Estimates for ideal, clean interfaces

Q: What does surrogate r2SCAN+rVV10 give for P-42_1m BaS3 (001) on top of I4_1/a HfGeO4 (001)?
A: The work of separation is 0.59 J/m².

Task: estimate the surrogate r2SCAN+rVV10 result for I4/mmm BaO2 (001) on top of P4mm PbTiO3 (210).
Answer: work of separation 1.04 J/m²

Task: estimate the surrogate r2SCAN+rVV10 result for Im-3m Li (100) on top of P6_3/mcm Ti5Si3 (10-10).
Answer: work of separation 1.9 J/m²

Q: What does surrogate r2SCAN+rVV10 give for Pm-3m PdCu3 (100) on top of F-43m ScNiSb (100) (remark: this method failed a lab check: work of separation)?
A: The work of separation is 2.79 J/m².

Task: estimate the surrogate r2SCAN+rVV10 result for I4/mmm Ba2ZrO4 (001) on top of Fm-3m BaO (100).
Answer: work of separation 0.52 J/m²

Task: estimate the surrogate r2SCAN+rVV10 result for Fm-3m Pt (110) on top of F-43m BN (110) (remark: this method failed a lab check: work of separation).
Answer: work of separation 1.98 J/m²

Q: What does surrogate r2SCAN+rVV10 give for Pm-3n Mo3Si(100) on P42/nmc HfO2(001) (remark: this method failed a lab check: work of separation)?
A: The work of separation is 1.81 J/m².

Q: What does surrogate r2SCAN+rVV10 give for P63/mmc TaS2(0001) on I-42d AgGaS2(101) (remark: this method failed a lab check: work of separation)?
A: The work of separation is 0.39 J/m².

Q: What does surrogate r2SCAN+rVV10 give for P2_13 RhSi (100) on top of Fm-3m Co (100)?
A: The work of separation is 3.68 J/m².

Task: estimate the surrogate r2SCAN+rVV10 result for Pmmn Cu3Al (100) on top of R-3c GaBO3 (10-11) (remark: this method failed a lab check: work of separation).
Answer: work of separation 1.27 J/m²

Task: estimate the surrogate r2SCAN+rVV10 result for Cmmm Ta5B6 (010) on top of Fm-3m ZrC (100).
Answer: work of separation 3.53 J/m²

Q: What does surrogate r2SCAN+rVV10 give for I4/mmm Pt2Si (101) on top of P-3m1 La2O2Se (0001) (remark: this method failed a lab check: work of separation)?
A: The work of separation is 1.53 J/m².

Task: estimate the surrogate r2SCAN+rVV10 result for Fm-3m La (110) on top of Im-3m Cr (100).
Answer: work of separation 2.25 J/m²

Task: estimate the surrogate r2SCAN+rVV10 result for Fm-3m Rh (111) on top of R-3c Ga2O3 (01-12) (remark: this method failed a lab check: work of separation).
Answer: work of separation 1.86 J/m²

Q: What does surrogate r2SCAN+rVV10 give for P4_2/mnm Bi2MgO6 (100) on top of P4_2/mnm ZnF2 (100)?
A: The work of separation is 1.98 J/m².

Task: estimate the surrogate r2SCAN+rVV10 result for Fm-3m Na2Te (111) on top of I-42m Cu2CdSiTe4 (001).
Answer: work of separation 0.39 J/m²